| compound | space group | method | result |
|---|---|---|---|
| RbBePO4 | R-3m | ML-r2SCAN meta-GGA | hole effective mass 2.83 m_0 |
| Cu3Au (111)/ZrO2-ended cubic perovskite-structured BaZrO3 (001) interface | - | ML-r2SCAN+rVV10 with HSE06 band edges | φ_Bn 1.85 eV |